formula, space group, case, method, remark, result
ScPtSb, "F-43m, No. 216", Sb-site Te, ML-r²SCAN with HSE06 band edges, further charges may be stable, E(+1/0) - E_VBM 0.9 eV
ZnAl2Se2S2(10-1) surface, "C2, No. 5", -, ML-r²SCAN+rVV10, -, specific surface energy 0.8 J/m2
Pr3NiTe, "P2_1/m, No. 11", -, ML-QSGW, 4f levels left out, predicted bandgap 0.1 eV
Sc2Ti2ReGa, P4/mmm, (110) surface, ML-DFT (PBEsol), -, specific surface energy 1.7 J/m2
Fe6CoCr, I-43m, -, ML-r2SCAN meta-GGA, -, unscreened plasma frequency 4.1 eV
"a-Ba–Sn–O (26.1 at.% Ba, 16 at.% Sn and 58 at.% O)", -, -, ML-r²SCAN+rVV10, a learned potential made the glass, mass density (ρ) 5.7 g/cm³
Rb2Ti2O5 (rubidium dititanate), "C2/m, No. 12", -, ML-HSE06 hybrid DFT, -, formation energy per atom -2.8 eV atom⁻¹
CuMnVS4, "Imm2, No. 44", -, ML-r2SCAN meta-GGA, -, B0 86 GPa